Estimates for ideal, clean interfaces

Q: What does surrogate r2SCAN+rVV10 give for a TiSb2 (112) (I4/mcm)/Zr (0001) (P6_3/mmc) junction?
A: The work of separation is 3.24 J/m².

Q: What does surrogate r2SCAN+rVV10 give for a VN (100) (Fm-3m)/CaZnF4 (001) (I4_1/a) junction (remark: this method failed a lab check: work of separation)?
A: The work of separation is 0.8 J/m².

Q: What does surrogate r2SCAN+rVV10 give for a Ti3AlN (110) (Pm-3m)/YH2 (110) (Fm-3m) junction?
A: The work of separation is 2.35 J/m².

Task: estimate the surrogate r2SCAN+rVV10 result for a ZrRu (110) (Pm-3m)/NaI (100) (Fm-3m) junction (remark: this method failed a lab check: work of separation).
Answer: work of separation 0.76 J/m²

Q: What does surrogate r2SCAN+rVV10 give for Ir(001) on BaO-ended BaSnO3(001) (cubic perovskite structure) (remark: this method failed a lab check: a work of adhesion's change between two substrates)?
A: The work of separation is 1.02 J/m².

Task: estimate the surrogate r2SCAN+rVV10 result for a TaIrTe4 (001) (Pmn2_1)/ScPt3 (100) (Pm-3m) junction.
Answer: work of separation 1.6 J/m²

Q: What does surrogate r2SCAN+rVV10 give for the Na (110)/ZrC (001) (rock salt structure) interface (remark: this method has passed no lab check, and failed one on pairs that react)?
A: The work of separation is 0.9 J/m².

Q: What does surrogate r2SCAN+rVV10 give for an Ag3Sn (001) (Pmmn)/BaAg2 (112) (Imma) junction?
A: The work of separation is 1.5 J/m².

Q: What does surrogate r2SCAN+rVV10 give for an Ir (100) (Fm-3m)/PtAs2 (100) (Pa-3) junction (remark: this method failed a lab check: work of separation)?
A: The work of separation is 3.43 J/m².

Q: What does surrogate r2SCAN+rVV10 give for P-3m1 SiTe2(01-11) on Fm-3m Au(111)?
A: The work of separation is 0.95 J/m².

Task: estimate the surrogate r2SCAN+rVV10 result for an IrO2 (101) (P4_2/mnm)/MgTe (10-10) (P6_3mc) junction (remark: this method failed a lab check: work of separation).
Answer: work of separation 1.48 J/m²

Task: estimate the surrogate r2SCAN+rVV10 result for a Pb (100) (Fm-3m)/Sc2Te3 (001) (Fddd) junction (remark: this method failed a lab check: work of separation).
Answer: work of separation 0.52 J/m²